A fitted model's guesses (not calculations).

ML-DFT-r2SCAN run on triclinic K4Li4SiGeO8 [#1] finished: longitudinal elastic wave velocity (v_l) = 5.95 km s⁻¹
ML-DFT-r2SCAN run on Ca12Th2Zr8Ni3Pd12 [P4/m] finished: ε″ (interband, 2 eV) = 16.2
ML-r²SCAN+rVV10 run on CuMg2GaTe4 [I-42m], at 300 K finished: % of heat-carrying phonon scattering from 4ph processes = 19.1
ML-r²SCAN+rVV10 run on AlSb4Si4S [R3m], neutral S vacancy finished: total magnetic moment change ΔM upon vacancy formation = -0.002 μ_B
ML-r²SCAN+rVV10 run on Pm-3m HfIr3(100) on I-4 ZnGa2Te4(001), fit 2 finished: interface dipole barrier = 0.30 eV
ML-DFT-r2SCAN run on orthorhombic CaGa2 [#65] finished: ε″ (interband, 1 eV) = 17.2
ML-DFT-r2SCAN run on Ca2Ga2Se5 [Ima2] finished: largest squared electromechanical coupling factor for thickness-shear vibration = 2.5 %
ML-r²SCAN+rVV10 run on orthorhombic Bi3InS6 [#42] finished: E_CB2 − E_CB1 = 0.28 eV
ML-r²SCAN shifted to the HSE06 gap run on K2LiTaV6O19 [P21] finished: predicted offset of the absorption onset above the band gap = 0.097 eV
ML-DFT-r2SCAN run on hexagonal ScCr6Si6 [#191] finished: minimum unscreened plasma energy over polarizations = 2.56 eV
ML-DFT-r2SCAN run on monoclinic CeNbScS3 [#11] finished: optical absorption per unit volume of a small spherical particle in water between 700 and 1350 nm = 6.92 μm²/μm³
ML-DFT-r2SCAN run on monoclinic HfTa4TiNbCN7 [#8] finished: max. plasma freq. = 5.81 eV
ML-r²SCAN with HSE06 band edges run on Ge(001) covered by MgEr (remark: this method failed a lab check; 4f levels left out) finished: p-type barrier height = 0.38 eV
ML-r²SCAN with spin–orbit coupling run on Sr2ZnTeO6 [R-3] finished: spin-splitting strength α in the conduction band = 0.0000 eV Å
ML-r²SCAN with spin–orbit coupling run on orthorhombic Ca2Al2Sn2O9 [#60] finished: linear spin-splitting coefficient for holes = 0.0000 eV Å
ML-DFT-r2SCAN run on NiPtSi [P63/mmc] finished: elastic stiffness C13 = 157 GPa
ML-DFT-r2SCAN run on monoclinic SrMg2SnBi [#5] finished: E_form (SOC) = -0.49 eV/atom
ML-r²SCAN+rVV10 run on ZnAl2Te2S2 [P1] finished: shear sound velocity = 2.53 km s⁻¹
ML-r²SCAN+U+rVV10 shifted to the HSE06 gap run on Fr3TeMn2Cl9 [R3m] finished: real part of the refractive index for E ∥ c at 589 nm = 2.04
ML-DFT-r2SCAN run on monoclinic Ba3Zn2Sn7 [#10] finished: dip reflectance = 53.3 %
ML-DFT-r2SCAN run on tetragonal Ti2Ru5BeB2 [#127] finished: minimum unscreened plasma energy over polarizations = 2.77 eV
ML-DFT-r2SCAN run on Y2Fe3Ga4 [Fmmm] finished: elastic stiffness C33 = 173 GPa
ML-DFT-r2SCAN run on triclinic Zr6TiMnO16 [#1] finished: vibrational contribution to the free energy at 200 K = 62.1 meV atom⁻¹
ML-r²SCAN+rVV10 and r²SCAN run on trigonal CrSeF [#156] finished: elastic stiffness C11 = 159 GPa
ML-DFT-r2SCAN run on tetragonal ZrCu8Si2Pt2 [#119] finished: optical absorption per unit volume of a small spherical particle in water between 700 and 1350 nm = 4.43 μm²/μm³
ML-r²SCAN+rVV10 shifted to the HSE06 gap run on RaCd2As2 [P-3m1] finished: energy at which direct absorption first reaches 1 per micrometre = 0.83 eV
ML-r²SCAN+rVV10 run on amorphous scandium aluminum zirconium oxide (Al/(Sc+Al+Zr) = 0.23, Zr/(Sc+Al+Zr) = 0.18) (remark: a learned potential made the glass) finished: mean coordination of the cations = 5.72
ML-DFT-r2SCAN run on orthorhombic Sr3CO [#62] finished: average LO phonon energy = 41.3 meV
ML-r²SCAN+rVV10 run on rhombohedral Y8SnBi3Te4 [#166] finished: real dielectric function ε_1(633 nm) = 7.6
ML-DFT-r2SCAN run on tetragonal Ca2Ni4AgIn3 [#115] finished: reflectivity at 650 nm = 63.4 %
ML-DFT-r2SCAN run on trigonal MgAl11Ga12Si4Pt6 [#164] finished: ε″ (interband, 0.75 eV) = 46.4
ML-r²SCAN+rVV10 run on R-3m Ge4As2Te7(0001) on Im-3m W(111) finished: minimum atom–atom distance between film and substrate = 2.66 Å